Q: What does an ML model of the study of adsorption in HSE06 (starting from r²SCAN's structures) give for the (131) face of B6 Ru5 [Cmmm]?
A: The CO adsorption energy (HSE06) is -1.8 eV.